# Approximate values from a learned model

| crystal | symmetry | theory | estimated Eg [eV] |
|---|---|---|---|
| Ag2 As3 Na7 | #9 | ML-DFT-HSE06 | 1.0 |
| Rb2Np2FeGe2Br14 | C2/c | ML-DFT-HSE06 | 2.9 |